Estimated by a model fitted to DFT

We ran ML-HSE06 on the nearest-neighbour configuration of one N atom in an interstitial position and one In atom in place of a host Ti atom in tetragonal SrTiO3 (I4/mcm) and found that its binding energy of the complex formed via In_Ti(-1) + N_i(+3) → In_Ti–N_i(+2) is 0.2 eV.
We ran ML-predicted HSE06 on interstitial C and an extra H atom between lattice sites side by side in 2H-MoS2 (P63/mmc) and found that its binding energy (attraction positive) for C_i(0) + H_i(+1) → C_i–H_i(+1) is 2.05 eV.
We ran ML-HSE06 on the Y-on-Cd substitution as a nearest neighbour of the Hf_Cd substitutional defect in zinc-blende CdTe and found that its pair binding energy at total charge +1 is 0.09 eV.
We ran ML-HSE06 on the C_i-Si_i pair in silicon and found that its complex binding energy for total charge +1 is 3.22 eV.
We ran surrogate DFT-HSE06 on a substitutional As atom next to a substitutional vanadium atom in diamond-cubic germanium and found that its pairing energy for neutral defects (positive means attraction) is 1.43 eV.
When K substituting for W paired with interstitial Na in 2H-WS2 (P63/mmc) is calculated with ML-estimated HSE06, the binding energy (positive if they attract) (K_W(-3) + Na_i(+1) → K_W–Na_i(-2)) is 1.47 eV.
When the first-neighbour pair formed by Ga on the Zn sublattice and Sn on the Zn sublattice in InGaZnO4 (P2/m) (an ordered alloy) is calculated with surrogate HSE06, the binding energy (positive if they attract) (Fermi level at the conduction band's bottom) is -0.13 eV.
We ran ML-predicted HSE06 on one Be atom in place of a host Al atom directly beside the N interstitial in wurtzite AlN (P63mc) and found that its neutral complex dissociation energy is 2.89 eV.
When the nearest-neighbour pair of the Cu_i defect and Cu at an interstitial site in orthorhombic Si2N2O is calculated with ML-HSE06, the binding energy (positive if they attract) (Cu_i(+1) + Cu_i(+1) → Cu_i–Cu_i(+2)) is -0.47 eV.
We ran ML-predicted HSE06 on carbon replacing a germanium atom next to an I_Ge substitution in zinc-blende SiGe (an ordered alloy) and found that its binding energy (positive if they attract) (C_Ge(0) + I_Ge(+1) → C_Ge–I_Ge(+1)) is 0.42 eV.
We ran surrogate HSE06 on an interstitial N atom paired with the Te_O substitutional defect at nearest-neighbour distance in α-Al2O3 and found that its energy gain upon Te_O(0) + N_i(-1) → Te_O–N_i(-1) is 0.2 eV.
We ran surrogate HSE06 on Mg at a Hf site paired with Ta in place of one Zr atom in Hf0.5Zr0.5O2 in hafnia's polar orthorhombic form, with Hf and Zr in alternate (001) planes and found that its binding energy (positive if they attract) (Mg_Hf(-2) + Ta_Zr(0) → Mg_Hf–Ta_Zr(-2)) is 0.12 eV.
We ran surrogate HSE06 on substitutional As on the Si site adjacent to one Cu atom in an interstitial position in alpha-quartz SiO2 (P3221) and found that its binding energy of the neutral pair is 4.34 eV.
When a nearest-neighbor pair of Fe replacing a Ga atom and a Cu atom occupying a Ga site in β-Ga2O3 is calculated with ML-HSE06, the binding energy (positive if they attract) (Fermi level at mid-gap) is 0.21 eV.
We ran ML-estimated HSE06 on Fe at an In site next to substitutional Se on the P sublattice in zinc-blende InP and found that its binding energy (positive if they attract) (Fe_In(-1) + Se_P(+1) → Fe_In–Se_P(0)) is 0.57 eV.
We ran surrogate HSE06 on a single Cu interstitial paired with Sb on the C sublattice at nearest-neighbour distance in beta-SiC and found that its binding energy (Fermi level at the conduction band's bottom) is 0.76 eV.
When a Sc atom occupying a Ca site beside Mo on the Ca site in CaF2 (Fm-3m) is calculated with ML-estimated HSE06, the binding energy for Mo_Ca(+1) + Sc_Ca(+1) → Mo_Ca–Sc_Ca(+2) is -0.24 eV.
We ran ML-HSE06 on the As-on-Sc substitution immediately neighbouring Zr on the Sc sublattice in cubic Sc2O3 and found that its pair binding energy (As_Sc(-2) + Zr_Sc(+1) → As_Sc–Zr_Sc(-1)) is 0.88 eV.
When substitutional Al on the W site paired with an extra Co atom between lattice sites at nearest-neighbour distance in 2H-WSe2 (P63/mmc) is calculated with estimated HSE06, the fixed-charge binding energy for Al_W(-2) + Co_i(+1) → Al_W–Co_i(-1) is 1.11 eV.
We ran surrogate HSE06 on a complex of silver substituting for hafnium and a nitrogen interstitial in monoclinic HfO2 and found that its binding energy of the +2 complex is 2.19 eV.
We ran ML-predicted HSE06 on the nearest-neighbour configuration of Sb on the Ga sublattice and a single Sr atom replacing Ga in CuAu-type InGaAs2 (an ordered alloy) and found that its charge-neutral pair binding energy is 1.06 eV.
We ran ML-predicted HSE06 on the As_O-Zr_Ti complex in anatase TiO2 and found that its complex binding energy, As_O(-1) + Zr_Ti(0) → As_O–Zr_Ti(-1) is -0.15 eV.
We ran estimated HSE06 on the first-neighbour pair formed by O at an interstitial site and the Cl interstitial in cubic BN and found that its binding energy for all-neutral constituents is 1.51 eV.
When the nearest-neighbour configuration of the O monovacancy and substitutional Be on the Zn site in wurtzite ZnO (P63mc) is calculated with surrogate HSE06, the charge-conserving binding energy for Be_Zn(0) + v_O(+2) → Be_Zn–v_O(+2) is 0.64 eV.